Within ML-HSE06 + spin-orbit coupling, Zn0.625Mg0.375O/In0.1875Al0.8125N, pseudomorphic on GaN(0001) (remark: this method failed a lab check) is found to have a ΔEv (Mg0.375Zn0.625O relative to Al0.8125In0.1875N) of 0.07 eV.
Within ML-r2SCAN+rVV10, a neutral Te vacancy in RbBiTeS (P21/c) (Te-rich) is found to have a formation enthalpy of 1.97 eV.
Within ML-r2SCAN+rVV10, tetragonal CMo2Si2Th (No. 123) is found to have an estimated E_gap of 0.00 eV.
Within ML-DFT (r2SCAN), tetragonal Ag2AsBaSi (No. 99) is found to have an elastic shear modulus of 34.9 GPa.
monoclinic Mo3Se4Te2 (No. 15) was studied in ML-DD-r2SCANH with spin-orbit coupling, where its estimated E_gap equals 1.10 eV.
Within ML-DFT (r2SCAN), Pd5PtAg6 (Immm) is found to have an elastic shear modulus of 42.7 GPa.
Within ML-r2SCAN with HSE06 band edges, the interface between CoSn2 and N-terminated diamond(001) (remark: this method failed a lab check) is found to have an n-type Schottky barrier height of 3.31 eV.
S vacancy (v_S) diffusion in orthorhombic CeLiS3Sr (No. 62) (ion charge: -2, path: the easiest) was studied in ML-HSE06 on a learned potential's paths, where its migration barrier equals 1.15 eV.
Within ML-r2SCAN with HSE06's shift, amorphous SiO2–SnO2–In2O3 (51.4 mol% SiO2, 39.3 mol% SnO2, 9.3 mol% In2O3) (remark: a learned potential made the glass; this method failed a lab check) is found to have an estimated Tauc bandgap Eg of 3.47 eV.
Ga substituting for N (Ga_N) in orthorhombic N2OSi2 (No. 36) (at the defect's most favorable μ limit) was studied in ML-r2SCAN with HSE06 band edges (remark: further charges may be stable), where its formation energy with the Fermi level at midgap equals 5.20 eV.
amorphous Si87Mg13 oxynitride with 10% N was studied in ML-DFT (r2SCAN) (remark: a learned potential made the glass), where its energy of formation per atom equals -2.69 eV per atom.
La2PtAu4Al3 (P-4m2) was studied in ML-DFT (r2SCAN), where its estimated E_gap equals 0.00 eV.
a (11-20)-oriented rhombohedral GeTe2Zn surface (No. 166) was studied in ML-r2SCAN+rVV10, where its IP equals 4.75 eV.
In0.3125Ga0.6875As0.75Sb0.25/Zn0.5Cd0.5Se on InP0.75Sb0.25(001) was studied in ML-HSE06 + spin-orbit coupling (remark: this method failed a lab check), where its ΔEv (In0.3125Ga0.6875As0.75Sb0.25 relative to Zn0.5Cd0.5Se) equals 1.05 eV.
Within ML-DFT (r2SCAN), MgHf4InC2 (P-6m2) is found to have an incompressibility of 118 GPa.
trigonal Al2Ca3Nb3O18Sc3 (No. 163) was studied in ML-HSEsol, where its estimated E_gap equals 5.17 eV.
Within ML-hybrid DFT (HSE06), amorphous Se44Sb41Te15 (remark: a learned potential made the glass) is found to have an estimated gap without tail states of 1.62 eV.
Ru and Ta on each other's sites in RuTa (Pnma) (charge: 0) was studied in ML-DFT (r2SCAN), where its close anti-site pair energy equals 1.43 eV.
Within ML-r2SCAN on a learned potential's paths, Sr vacancy (v_Sr) diffusion in orthorhombic Ga2O5Sr2 (No. 46) (ion charge: 2, path: the easiest) is found to have a migration barrier of 1.91 eV.
tetragonal B2Co2Tm (No. 139) was studied in ML-DFT (r2SCAN), where its electrical resistivity at 300 K equals 11.5 μΩ-cm.
the interface between MgIr2 and InAlAs2(110) was studied in ML-DFT (r2SCAN), where its interfacial energy σ equals 0.57 J/m².
tetragonal HfScSi (No. 129) was studied in ML-DFT (r2SCAN), where its ωp equals 3.12 eV.
orthorhombic Cu2O8Si3 (No. 64) was studied in ML-DFT (r2SCAN), where its valence-band hole effective mass equals 9.8 m0.
Within ML-r2SCAN+rVV10, amorphous Si0.78Al0.22O0.48N0.94 (remark: a learned potential made the glass) is found to have a ΔE_form of -1.69 eV per atom.